Machine-learning estimates for materials that may not exist (not first-principles results)

BaNb2O3(VO4)2 in No. 167, at 300 kelvin by ML-r²SCAN -> polycrystalline lattice thermal conductivity (100 nm grain size) 1.48 W/mK